Estimates, from a fitted model

Columns: ML-estimated compression modulus [GPa]; ML-estimated Debye temperature θ_D [K]; ML-estimated volume per atom [Å³/atom]; ML-estimated enthalpy of formation [eV atom⁻¹]
Fe2MoO6: 175 520 10.97 -1.78
In0.9748Ge0.0252: 41.6 120 26.1 -0.03
Li2PdBr6: 18.0 150 25.5 -0.98
Pb0.98Sn0.02: 41.9 100 30.4 -0.03
Zn5Pd2Br3F15: 51 280 14.67 -1.95
HfC6: 180 570 9.21 0.02
NaTeO3: 65 370 13.08 -1.48
TiSbCl: 44.8 250 23.0 -1.05
V2I: 55 230 20.3 -0.31
SrFe2Si2Mo2O12: 107 470 12.16 -2.44
LaCuN2: 129 390 13.96 -0.79
YN6: 50 370 13.94 -0.04
CdDy2Te4: 45.1 160 33.8 -1.27
YbBe2Sb2: 59 260 21.5 -0.45
Fe0.3B4S0.7: 184 1100 8.63 -0.35
rhombohedral Na0.98Fe0.57Co0.43O2 (R-3m, No. 166): 142 560 10.20 -1.74
CeSn5Ir: 85 220 24.2 -0.53
Cs0.7K0.3O1.87: 19.8 150 22.6 -0.99
Ga2BaO4: 82 360 15.55 -2.59
MgH (magnesium monohydride): 43.4 560 12.07 -0.12
Cd2TeS: 52 180 28.8 -0.62
Au0.8Pt0.2O2: 96 260 12.73 -0.14
Al6MgRe2Si3O23: 91 510 13.87 -2.85
NiZn3O6: 149 440 10.44 -1.28
Al2.01SnO2.68F3.32H0.43: 67 440 11.83 -3.03
YCoIn5: 77 260 22.0 -0.32
Ba0.92Ni4Sb9.3Sn2.7: 78 250 23.5 -0.31
Rb2NiS2: 23.1 190 29.2 -1.01
Ge2TeS: 38.7 200 24.0 -0.24
LaCo4P12: 150 610 14.35 -0.60
KSi2: 29.8 330 25.8 -0.11
CeGdO3: 137 370 15.15 -3.81